At the ML-RPBE level, the (110) surface of Sr2FeReO6 (space group C2/m) shows an Ead of S using RPBE of -1.15 eV.

At the ML-PBEsol level, a (0001)-oriented B18 Mn1 W5 surface (space group P3m1, #156) shows an E_surf of 2.91 J m-2.

At the ML-HSE06 level, C4 F2 Ga8 Mg1 Rb4 (space group P2_1/c, #14) shows an electronic part of the relative permittivity (εel) of 6.52.

According to ML-HSE06+SOC, the Cd0.625Hg0.375S/GaSb0.9375As0.0625 heterojunction, pseudomorphic on GaAs(001) (remark: this method failed a lab check) has a conduction-band offset (GaAs0.0625Sb0.9375 minus Hg0.375Cd0.625S) of 0.98 eV.

At the ML-r2SCAN level, a (1 0 0)-oriented Al2 Fe1 Pd1 surface (space group Pbcm, #57) shows an E_surf of 1.64 J m-2.

According to ML-r2SCAN, a (11-21)-oriented La5 Si3 Zn1 surface (space group P-62m, #189) has a WF of 2.96 eV.

According to ML-r2SCAN+rVV10 with HSE06 band edges, the NbP(103)/SrCaSi(001) interface (remark: this method failed a lab check) has an electron injection barrier of 0.49 eV.

According to ML-HSE06, C13H12F3N5 (space group P-1, #2) has an estimated band gap Eg of 4.19 eV.

According to ML-r2SCAN, Rh and Sc on each other's sites in ScRh3C (space group Pm-3m) (charge: 0) has an E_f (close antisite pair) of 3.92 eV.

At the ML-r2SCAN+rVV10 level, a TiC(100) contact to 1L ZrS3 shows an unrelaxed W_sep of 0.43 J m-2.

According to ML-r2SCAN, Y2TaGa3Ru3 (space group P63/mcm) has a K0 of 147 GPa.

At the ML-r2SCAN level, As1 Fe1 Ta4 (space group P4/mcc, #124) shows a plasma frequency ωp of 2.11 eV.

According to an ML model of a dielectric-dependent hybrid+SOC, PbZr0.25Ge0.75O3/LaScO3 on GdScO3(001) (remark: this method failed a lab check) has a valence-band offset (PbZr0.25Ge0.75O3 minus LaScO3) of 0.70 eV.

At the ML-r2SCAN+U+rVV10 level, Br7 Mo3 Rb1 (space group Cc, #9) shows a mh of 11.5 m_e.

At the ML-r2SCAN+rVV10 with HSE06 band edges level, the BaB2O4(11-20)/cubic ZnS(110) heterointerface shows a valence-band offset (BaB2O4 minus ZnS) of -2.00 eV.

At the ML-r2SCAN+rVV10 with HSE06 band edges level, the Nb3Ge(111)/MgCN2(01-12) interface (remark: this method failed a lab check) shows an electron injection barrier of 1.81 eV.

According to ML-r2SCAN, glassy Si12.3Hf11.6Ta6.3Mg3O66.7 (remark: a learned potential made the glass) has a static relative permittivity of 10.6.

According to ML-r2SCAN, Mg1 O2 Zn1 (space group I-42d, #122) has a static dielectric constant ε0 of 7.0.

At the ML-r2SCAN+rVV10 level, the Ag_S + S_Ag antisite pair in Ag1 Li1 P2 S6 (space group C2/m, #12) (charge: 0) shows an E_f (close antisite pair) of 2.32 eV.

At the ML-r2SCAN+rVV10 level, bilayer CuF (remark: this method failed a lab check) shows an interlayer separation energy of 0.359 J m-2.

At the ML-r2SCAN level, Cu1 Pd4 Zn3 (space group I4/mmm, #139) shows an estimated band gap Eg of 0.00 eV.

According to ML-r2SCAN+rVV10, glassy silicon-selenium (4 at.% Si and 96 at.% Se) (remark: a learned potential made the glass) has a modulus of elasticity in tension of 11.3 GPa.

At the ML-r2SCAN+rVV10 with HSE06 band edges level, the FeSi(110)/MgO(100) heterointerface shows a valence-band offset (FeSi minus MgO) of 2.51 eV.

At the ML-r2SCAN level, Mg1 Ra2 S6 U1 (space group Fm-3m, #225) shows a mh of 1.18 m_e.